Q: What does ML-HSE06 give for Ba9Sr3H30O14F2 (P-1)?
A: The predicted min. direct gap is 5.48 eV.